These calculated values have been blurred a little, so none is exact.

Here the ΔEv (CuCrO2 relative to CdSe) for cubic CdSe(100) with a 3R-CuCrO2(1-102) overlayer is given by approximate r2SCAN+rVV10 with HSE06 band edges as 0.02 eV.
The approximate DFT (r2SCAN) number for the solute segregation energy at the strongest trapping site of the Ti(Ge) alloy at 850 K is about -0.52 eV.
For the 1L HfS2/Pb(111) interface, the approximate r2SCAN+rVV10 unrelaxed separation energy per unit area is 0.4 J/m^2.
Checked the approximate DFT (r2SCAN) (+1/0) defect level above the top of the valence band for Al on In's site next to N on O's site in bixbyite In2O3 (Ia-3) and got about 0.8 eV.
For F-43m InSb(111)A on P6322 BaAl2O4(0001), the ΔEc (InSb relative to BaAl2O4) expected from approximate r2SCAN+rVV10 with HSE06 band edges is -0.9 eV.
The short answer is that the approximate DFT (r2SCAN) Em (3D, upper bound) for F migration by the interstitial mechanism in ZrO2 (P21/c, monoclinic, charge -1) (remark: The lowest form's or the saddle's largest moves, in the smaller cell and then in HSE06, add up to over 0.8 Å, so HSE06's value is less sure) is 1.92 eV.
The predicted barrier height ΦBp for Pm-3m SmRh(100) on Fm-3m BaTe(100) (remark: this method failed a lab check: a barrier's change between two metals on one substrate; 4f levels left out), using approximate r2SCAN+rVV10 with HSE06 band edges, is 1.95 eV.
The value we adopt for the approximate hybrid DFT (HSE06) association energy (Al_Zr^-1 + Sr_Zr^0 -> (Al_Zr-Sr_Zr)^-1, isolated defects minus complex) of the aluminum–strontium complex (Al_Zr–Sr_Zr) in monoclinic zirconium oxide (P21/c) (remark: the host may rearrange around Al_Zr–Sr_Zr(-1); the host may rearrange around Sr_Zr(0)) is 1.7 eV.
The predicted metastable (+2/+1) defect level above the top of the valence band for N on C's site next to interstitial F in 4H-SiC (P63mc), using approximate hybrid DFT (HSE06), is about 0.96 eV.
Approximate HSE06 + spin-orbit coupling puts the ΔEv (Al0.5625Ga0.4375P0.6875Sb0.3125 relative to ZnS0.25Se0.625Te0.125) for the Al0.5625Ga0.4375P0.6875Sb0.3125/ZnS0.25Se0.625Te0.125 interface, pseudomorphic on Ge(110) at 1.05 eV.
The value we adopt for the approximate DFT (r2SCAN) vacancy formation energy (Evf) of diffusion of niobium-site silver via niobium vacancies in bcc niobium metal is about 2.61 eV.
For the yttrium–oxygen complex (Y_La–O_i) in A-type lanthanum(III) oxide, the approximate DFT (r2SCAN) (+2/0) defect level above the top of the valence band is about -0.17 eV.
For the phosphorus–vacancy complex (P_Te–Va_Cd) in zincblende cadmium(II) telluride (F-43m) (remark: P_Te–v_Cd(+3) can rearrange into a lower defect; P_Te–v_Cd can rearrange into a lower defect; the host may rearrange around P_Te(+1)), we find the approximate hybrid DFT (HSE06) association energy (P_Te^+1 + Va_Cd^0 + 2 h⁺ -> (P_Te-Va_Cd)^+3, isolated defects minus complex) to be 2.18 eV.
